# Properties predicted by machine learning for materials that may not exist (not first-principles results)

ML-r²SCAN+rVV10 predicts that Ga2GeTe2 (space group P3m1) has a K0 of 30 GPa.
ML-r²SCAN+rVV10 predicts that CaAg2GeS4 (space group P-42m) has an estimated band-gap energy of 1.2 eV.